| formula | symmetry | case | method | remark | result |
|---|---|---|---|---|---|
| a-SiSrBAlOx (Si:Sr:B:Al = 58:19:15:8) | - | - | ML-r2SCAN+rVV10 | a learned potential made the glass | modulus of elasticity in tension 58 GPa |
| Li/AlGaAs2(001) contact | - | - | ML-r²SCAN | - | interface energy E_int -2.35 J/m² |
| Sc6Mg8Te3S11 | Cmmm, no. 65 | - | ML-r²SCAN | - | electrical resistivity at 300 K 53 μΩ·cm |
| V2Ru2Ga | Cmcm | (010) surface | ML-r²SCAN | - | E_ads of CO (r2SCAN) -1.90 eV |
| Sr8Ge3Ir9Pt4 | R3m, no. 160 | - | ML-r²SCAN | - | K_0 116 GPa |
| La4C2BiSn | P-6m2, no. 187 | - | ML-r²SCAN | - | shear modulus 27.9 GPa |
| Sr2CeO4 | Pbam | (111) surface | ML-r²SCAN | - | surface energy per unit area 0.88 J/m² |
| TbGaS3 (terbium gallium sulfide) | Cmc21, no. 36 | neutral S vacancy (V_S), S-rich growth conditions | ML-HSE06+D3 | - | formation energy E_f 3.12 eV |
| Ba-In-Ni compound BaIn4Ni2 | Cmmm, no. 65 | - | ML-r²SCAN | - | predicted energy gap 0.00 eV |
| Y-Zn-Ga compound YZn2Ga2 | I4/mmm, no. 139 | (0 0 1) face | ML-r²SCAN | - | work function 3.55 eV |
| FrIBr6 | R-3m, no. 166 | - | ML-r2SCAN+rVV10 | - | average electron effective mass 0.70 mₑ |
| junction between AgNbO3 and LaScO3, pseudomorphic on Ba0.5Pb0.5HfO3(001) | - | - | an ML model of a dielectric-dependent hybrid+SOC | this method failed a lab check | E_v(AgNbO3) - E_v(LaScO3) 0.83 eV |